Approximate values from a learned model for known or invented materials

Formula & Space group & Case & Method & Remark & Result \\
\hline
Pb(111)/LaOCl(001) (matlockite structure) interface & - & - & ML-r2SCAN+rVV10 with HSE06 band edges & - & n-type Schottky barrier 1.47 eV \\
tetragonal sodium phosphide (Na8P) & I4/mmm & - & ML-r2SCAN & - & predicted bandgap 0.00 eV \\
glassy Ta2O5-TiO2-Bi2O3 (45 mol% TiO2 and 10.1 mol% Bi2O3, balance Ta2O5) & - & - & ML-r2SCAN & a learned potential made the glass & ε(0) 23.2 \\
rhombohedral ScAlSi2B2PtO12 & R-3 & - & ML-r2SCAN, quasi-harmonic to first order & - & direction-averaged linear expansion coefficient αL(300 K) computed with the r2SCAN functional 4.0 ppm/K \\
bilayer MnGa2S4 & - & - & ML-r2SCAN+rVV10 & this method failed a lab check & work of separation 0.298 J/m² \\
ScCrO4Cl & C2/m & - & ML-r2SCAN+U and HSE06 & - & static dielectric constant ε0 10.6 \\
AlGaAs (Al fraction 0.1875)/InAlAs (In fraction 0.4375), strained to GaAs (001) & - & - & ML-HSE06+SOC & this method failed a lab check & barrier height for electrons going from Al0.1875Ga0.8125As to In0.4375Al0.5625As 0.05 eV \\
amorphous AlTmO3 on GaN & - & - & ML-r2SCAN with hybrid band edges & a learned potential made the glass; this method failed a lab check; 4f levels left out & barrier height for electrons going from GaN to AlTmO3 1.96 eV \\
monolayer SnS2 on Rh(110) & - & - & ML-r2SCAN+rVV10 with HSE06 band edges & this method failed a lab check & n-type Schottky barrier 0.61 eV \\
RhTe(10-10) [P6_3/mmc]/Ga2O3(01-12) [R-3c] junction & - & - & ML-r2SCAN+rVV10 & this method failed a lab check & work of separation 0.50 J/m² \\
orthorhombic Zr-Ru-Bi compound ZrRuBi (100) surface & Pnma & - & ML-r2SCAN+rVV10 & - & surface energy σ 1.17 J/m² \\
zircon (ZrSiO4) & - & Nb substituting for Zr (Nb_Zr) & ML-r2SCAN with HSE06 band edges & further charges may be stable & (-1/0) acceptor level above the valence band 5.96 eV \\
PdCu3(100) [Pm-3m]/KZnF3(110) [Pm-3m] interface & - & - & ML-r2SCAN+rVV10 with HSE06 band edges & this method failed a lab check & n-type Schottky barrier 2.20 eV \\
SrZr0.25Ti0.75O3/SrSn0.5Ti0.5O3, strained to NdGaO3 (001) & - & - & an ML model of a dielectric-dependent hybrid+SOC & this method failed a lab check & barrier height for holes going from SrZr0.25Ti0.75O3 to SrSn0.5Ti0.5O3 0.37 eV \\
rhombohedral tellurium (Te) & R-3m & Al as a dilute alloying solute & ML-r2SCAN+rVV10 & - & solution energy relative to the elemental solute -0.63 eV \\
InY2Zn6 & P6/mmm & - & ML-r2SCAN & - & shear modulus G 48.3 GPa \\